CsPd$_{2}$Cl$_{5}$ in Pnma was studied in ML-r²SCAN+rVV10, where its m$_{e}$* equals 3.8 m0.
the Sr–AlAs (110) interface was studied in ML-r2SCAN, where its areal energy density of the interface equals -1.74 J m⁻².
Within ML-r²SCAN with HSE06's shift, amorphous La$_{31.8}$B$_{14.3}$O$_{23.7}$N$_{30.2}$ (remark: a learned potential made the glass; this method failed a lab check) is found to have an estimated Tauc optical gap of 3.08 eV.
Ba2La2SbS4Br5 in P1 was studied in ML-r²SCAN+rVV10, where its B$_{0}$ equals 33.1 GPa.
Within ML-RPBE, the (100) surface of SrTa in Pm-3m is found to have an E$_{ads}$(N) from RPBE of -1.58 eV.
Within ML-r²SCAN, quasi-harmonic to first order, ScZrO$_{3}$F in P42$_{1}$2 is found to have an α$_{V}$/3 at room temperature (r2SCAN) of 6.8 ppm/°C.
HgZn$_{2}$SeS$_{2}$ in R$\bar{3}$m (at T = 300 K) was studied in ML-r²SCAN+rVV10, where its isotopically pure lattice thermal conductivity equals 2.58 W/mK.
Dy on Ba's site in Ba2Ge3O8 in P21/c was studied in ML-HSE06 (remark: further charges may be stable; 4f levels left out), where its transition level ε(0/−) measured from the VBM equals 4.38 eV.
Within ML-r²SCAN with HSE06's shift, amorphous Al67Ta13Sr10La10 oxide (remark: a learned potential made the glass; this method failed a lab check) is found to have an estimated Tauc optical gap of 5.46 eV.
Within ML-r2SCAN, CeGe3As2Ru in No. 147 is found to have a shear modulus of 54 GPa.
La$_{12}$Sc$_{5}$Te$_{4}$Se$_{9}$ in Amm2 was studied in ML-r2SCAN, where its shear modulus equals 34.1 GPa.
the K$_{0.5}$Ag$_{0.5}$NbO$_{3}$/PbZr$_{0.75}$Ti$_{0.25}$O$_{3}$ interface, coherently strained to (001)-oriented KNbO$_{3}$ was studied in an ML model of a dielectric-dependent hybrid + SOC (remark: this method failed a lab check), where its ΔE$_{c}$ (PbZr$_{0.75}$Ti$_{0.25}$O$_{3}$ relative to K$_{0.5}$Ag$_{0.5}$NbO$_{3}$) equals 1.02 eV.
SrFe2O3 in I41/amd was studied in ML-r2SCAN, where its formation enthalpy equals -1.89 eV/atom.
Within ML-r²SCANh, SrMg$_{3}$GeP$_{4}$ in Cm (remark: without LO-TO splitting) is found to have a highest Γ-point phonon frequency of 411 cm-1.
Within ML-r2SCAN, the (101) facet of Pb$_{2}$RhSbO$_{6}$ in Imm2 is found to have a γ$_{surf}$ of 0.91 J m⁻².
A Li-for-Be substitution in Be$_{4}$Te$_{3}$Se in P$\bar{4}$m2 was studied in an ML model of the study of a defect (r²SCAN, against HSE06's band edges, with one trapped carrier's self-interaction removed) (remark: further charges may be stable), where its formation energy of the defect with the Fermi level at mid-gap, under growth conditions that favour it equals -0.07 eV.
Within ML-r²SCAN on a learned potential's paths, Mg vacancy migration in Mg$_{4}$SiSn in Cccm (ion charge: 2, path: the easiest) is found to have an E$_{mig}$ of 0.43 eV.
Within an ML model of a dielectric-dependent hybrid + SOC, the PbZrO$_{3}$/SrZr$_{0.75}$Hf$_{0.25}$O$_{3}$ interface, coherently strained to (001)-oriented SrHfO$_{3}$ (remark: this method failed a lab check) is found to have a ΔE$_{c}$ (SrZr$_{0.75}$Hf$_{0.25}$O$_{3}$ relative to PbZrO$_{3}$) of 1.30 eV.
Within ML-r²SCAN+rVV10 with HSE06 band edges, P6$_{3}$/mmc Mg (10$\bar{1}$1) on a P6$_{3}$mc CdS (11$\bar{2}$0) substrate, lattice match 2 (remark: this method failed a lab check) is found to have a Schottky barrier to the conduction band of -0.05 eV.
Within ML-r²SCAN+rVV10, amorphous silver-tellurium-sulfur (19 at.% Ag, 15 at.% Te and 66 at.% S) (remark: a learned potential made the glass) is found to have a modulus of elasticity of 23.6 GPa.
amorphous Sn-Ge-W-O (cation ratio Sn:Ge:W = 46:33:21) was studied in ML-r2SCAN (remark: a learned potential made the glass), where its static dielectric constant equals 10.8.
C$_{14}$H$_{18}$N$_{3}$OP in Cmc2$_{1}$ (at T = 300 K) was studied in ML-r²SCAN+U, where its isotopically pure lattice thermal conductivity equals 1.41 W/mK.
Within ML-r2SCAN, Cd$_{3}$CaTa$_{2}$O$_{9}$ in P$\bar{3}$m1 is found to have an ε$_{s}$ of 52.6.
the InGaAs (81.25% In)/InGaAs (18.75% In) interface, coherently strained to (110)-oriented GaAs was studied in ML-HSE06 + SOC (remark: this method failed a lab check), where its ΔE$_{v}$ (In$_{0.8125}$Ga$_{0.1875}$As relative to In$_{0.1875}$Ga$_{0.8125}$As) equals 0.25 eV.